Task: estimate the ML-r2SCAN+rVV10 result for As₈Te₉ (#166) (remark: probably metallic, and in good metals electrons carry most of the heat).
Answer: minimum lattice thermal conductivity 0.453 W/(m K)

Q: What does ML-DFT (r2SCAN) give for DyNiIn2 (Cmcm) (remark: probably metallic, and in good metals electrons carry most of the heat)?
A: The minimum lattice thermal conductivity is 0.630 W/(m K).

Q: What does ML-DFT (r2SCAN) give for Y₂TiAs₃ (#139) (remark: probably metallic, and in good metals electrons carry most of the heat)?
A: The minimum lattice thermal conductivity is 0.85 W/(m K).

Task: estimate the ML-DFT (r2SCAN) result for AgSiSbO₅ (#15).
Answer: minimum lattice thermal conductivity 1.24 W/(m K)

Task: estimate the ML-DFT (r2SCAN) result for BaSrRhGe₃ (#69) (remark: probably metallic, and in good metals electrons carry most of the heat).
Answer: minimum lattice thermal conductivity 0.542 W/(m K)

Task: estimate the ML-DFT (r2SCAN) result for MgScCu₃Pt₂Rh (#62) (remark: probably metallic, and in good metals electrons carry most of the heat).
Answer: minimum lattice thermal conductivity 0.87 W/(m K)

Task: estimate the ML-r2SCAN+rVV10 result for Si5P2H16C5S2 (P-31m).
Answer: minimum lattice thermal conductivity 0.88 W/(m K)

Q: What does ML-DFT (r2SCAN) give for Ba₄LaIn₃ (#123) (remark: probably metallic, and in good metals electrons carry most of the heat)?
A: The minimum lattice thermal conductivity is 0.276 W/(m K).

Task: estimate the ML-DFT (r2SCAN) result for Ru₄NiGe₂ (#166) (remark: probably metallic, and in good metals electrons carry most of the heat).
Answer: minimum lattice thermal conductivity 1.17 W/(m K)

Q: What does ML-r2SCAN+U give for MnTlVF₆ (#200)?
A: The minimum lattice thermal conductivity is 0.672 W/(m K).

Task: estimate the ML-DFT (r2SCAN) result for Ba₂Pd₇InP₃ (#119) (remark: probably metallic, and in good metals electrons carry most of the heat).
Answer: minimum lattice thermal conductivity 0.628 W/(m K)

Q: What does ML-DFT (r2SCAN) give for Ag₂Al₂TeSe₃ (#5)?
A: The minimum lattice thermal conductivity is 0.470 W/(m K).

Task: estimate the ML-DFT (r2SCAN) result for Mg₃Pt₃Zn₂Ge (#189) (remark: probably metallic, and in good metals electrons carry most of the heat).
Answer: minimum lattice thermal conductivity 0.716 W/(m K)

Task: estimate the ML-DFT (r2SCAN) result for ScZn₆Ge₄ (#166) (remark: probably metallic, and in good metals electrons carry most of the heat).
Answer: minimum lattice thermal conductivity 0.681 W/(m K)

Q: What does ML-DFT (r2SCAN) give for Ti₅Sn₂Te (#140) (remark: probably metallic, and in good metals electrons carry most of the heat)?
A: The minimum lattice thermal conductivity is 0.92 W/(m K).

Q: What does ML-DFT (r2SCAN) give for Y₂Ir₉B₆ (#191) (remark: probably metallic, and in good metals electrons carry most of the heat)?
A: The minimum lattice thermal conductivity is 1.17 W/(m K).

Task: estimate the ML-r2SCAN+rVV10 result for Cd₂SeBr₃ (#14).
Answer: minimum lattice thermal conductivity 0.330 W/(m K)

Q: What does ML-DFT (r2SCAN) give for Sc₄AlC₂Ag (#187) (remark: probably metallic, and in good metals electrons carry most of the heat)?
A: The minimum lattice thermal conductivity is 1.11 W/(m K).

Task: estimate the ML-DFT (r2SCAN) result for In₂NpCl₃F₃ (#38).
Answer: minimum lattice thermal conductivity 0.395 W/(m K)

Q: What does ML-DFT (r2SCAN) give for CaIr₄Sn₆ (#87) (remark: probably metallic, and in good metals electrons carry most of the heat)?
A: The minimum lattice thermal conductivity is 0.647 W/(m K).

Q: What does ML-DFT (r2SCAN) give for Zr₄Si₃Ge₃Rh₇ (#229) (remark: probably metallic, and in good metals electrons carry most of the heat)?
A: The minimum lattice thermal conductivity is 1.13 W/(m K).

Task: estimate the ML-DFT (r2SCAN) result for Mn₂FeInSb (#123) (remark: probably metallic, and in good metals electrons carry most of the heat).
Answer: minimum lattice thermal conductivity 0.736 W/(m K)

Task: estimate the ML-DFT (r2SCAN) result for BaCa₂(BO₃)₂ (#70).
Answer: minimum lattice thermal conductivity 1.19 W/(m K)

Q: What does ML-DFT (r2SCAN) give for La₄CaIn₃ (#123) (remark: probably metallic, and in good metals electrons carry most of the heat)?
A: The minimum lattice thermal conductivity is 0.378 W/(m K).